Machine-learning estimates, not calculations

When a complex of N at a site normally held by O and a single Na interstitial at nearest-neighbour separation in HfZrO4 (Pc) (an ordered alloy) is calculated with estimated HSE06, the binding energy (attraction positive) for N_O(+5) + Na_i(+1) → N_O–Na_i(+6) is -0.31 eV.

When a nearest-neighbor pair of a Ni_i interstitial and Te substituting for O in β-Ga2O3 is calculated with ML-predicted HSE06, the binding energy of the complex formed via Te_O(0) + Ni_i(+2) → Te_O–Ni_i(+2) is 0.33 eV.

We ran ML-estimated HSE06 on tantalum at a gallium site beside substitutional iron on the gallium sublattice in wurtzite GaN and found that its complex binding energy for total charge +1 is 0.91 eV.

When a nearest-neighbor pair of S at an O site and Na in place of one Zr atom in monoclinic ZrO2 (P21/c) is calculated with estimated HSE06, the pair binding energy (Na_Zr(-1) + S_O(+6) → Na_Zr–S_O(+5)) is 4.23 eV.

When a nearest-neighbor pair of Te in place of one S atom and Re on the Mo site in bulk 2H-MoS2 is calculated with ML-estimated HSE06, the binding energy (Fermi level at the valence band's top) is -0.01 eV.

We ran surrogate HSE06 on P on Hf's site next to interstitial O in monoclinic HfO2 and found that its defect-pair binding energy for P_Hf(+1) + O_i(-2) → P_Hf–O_i(-1) is 1.37 eV.

When Y on Al's site next to Zr on Al's site in alpha-Al2O3 is calculated with estimated HSE06, the binding energy (positive if they attract) (Fermi level at mid-gap) is 0.19 eV.

We ran ML-estimated HSE06 on N on C's site next to Te on C's site in C (Fd-3m) and found that its association energy for N_C(+1) + Te_C(0) → N_C–Te_C(+1) is 3.15 eV.